At the ML-r2SCAN+rVV10 level, bilayer Ca2CuO2I2 (remark: this method failed a lab check) shows an interlayer separation energy of 0.25 J m-2.

According to ML-r2SCAN, quasi-harmonic to first order, gadolinium orthogallate in R-3c has a r2SCAN-calculated average linear thermal expansivity at T = 300 K of 9 ×10⁻⁶ K⁻¹.

According to ML-r2SCAN with HSE06 band edges, interstitial hydrogen (H_i) in silicon in Fd-3m (remark: further charges may be stable) has a (1+/0) charge transition level above the VBM of 0.8 eV.

According to ML-r2SCAN+rVV10, (NO)(BrF4) in I4cm has a modulus of rigidity of 9 GPa.

At the ML-r2SCAN level, Ge2BiPtS2 in R-3m (remark: without LO-TO splitting) shows a highest phonon wavenumber at q = 0 (without LO–TO splitting) of 307 1/cm.

At the ML-r2SCAN with HSE06 band edges level, CoSn2 deposited on GaN(0001) (remark: this method failed a lab check) shows an n-type barrier height of 0.6 eV.

At the ML-r2SCAN+rVV10 level, a (310) slab of KAuPSe2S in C2/m shows an E_surf of 0.3 J m-2.

According to ML-r2SCAN, a (011) slab of YCdInS4 in Imma has an E_surf of 0.6 J m-2.

At the ML-r2SCAN+rVV10 level, Li2CsTbCl6 in R-3 shows a conduction-band effective mass of 4 m_0.

At the ML-r2SCAN level, NbTa2Ir in P63/mcm shows a modulus of rigidity of 116 GPa.

According to ML-r2SCAN+rVV10, the Ru(0001)/Mo-terminated Mo3Si(110) interface (remark: this method failed a lab check) has a work of separation (WoS) of 5.1 J m-2.

At the ML-r2SCAN, quasi-harmonic to first order level, Ba2LaSc2AlO8 in Pmc21 shows a r2SCAN-calculated average linear thermal expansivity at T = 300 K of 9 ×10⁻⁶ K⁻¹.